a-POxNy (O:N = 11:89) was studied in ML-r2SCAN+rVV10 (remark: a learned potential made the glass), where its ⟨CN_cation⟩ equals 4.05. Within ML-r2SCAN+rVV10, a-Si0.63Li0.29B0.08O1.525 (remark: a learned potential made the glass) is found to have a ⟨CN_cation⟩ of 3.84.